amorphous SiO2/HfO2 with a mixed-oxide dipole layer (75% Th, 25% Nd) by ML-DFT-r2SCAN (remark: a learned potential made the glass; this method failed a lab check; the HfO2 is largely crystalline) -> V_th shift -0.43 V
AuB2 (space group No. 194) by ML-DFT-r2SCAN -> ΔE_f 0.2 eV per atom
sodium tantalate/potassium tantalate heterojunction (substrate: SrZrO3(001)) by an ML model of a dielectric-dependent hybrid + SOC (remark: this method failed a lab check) -> ΔE_v (NaTaO3 relative to KTaO3) 0.0 eV
tungsten(110)/Pb-ended lead titanate (100) (tetragonal perovskite structure) interface by ML-r2SCAN+rVV10 (remark: this method failed a lab check) -> work of separation 1.3 J/m2
Sc2CuGe3 (space group No. 69) by ML-DFT-r2SCAN -> shear modulus μ 50 GPa
crystalline BeW on amorphous Al2O3 with 2 O/nm² between them by ML-DFT-r2SCAN (remark: a learned potential made the glass; this method failed a lab check) -> effective work function of the metal on the dielectric 4.3 eV
AlGaSb2(001) with a tungsten disilicide overlayer by ML-DFT-r2SCAN -> specific interface energy γ_i 1.9 J/m2
(10-10)-oriented Hf2Mn3N4 surface (space group No. 164) by ML-DFT-r2SCAN -> γ_surf 1.7 J/m2